Estimated by a model fitted to DFT

Within estimated HSE06, the complex formed by Fe in an interstitial position and C in an interstitial position (Fe_i–C_i) in HfO2 (space group Pca2_1, No. 29) (remark: shallow levels aren't counted) is found to have a (4+/2+) transition level above the valence band of 2.92 eV.
Within surrogate HSE06, Al on C's site next to O on C's site in 4H-SiC (space group P63mc) is found to have an E_bind (positive means attraction) for (Al_C-O_C)[+] formed from Al_C[-] + O_C[2+] of 1.58 eV.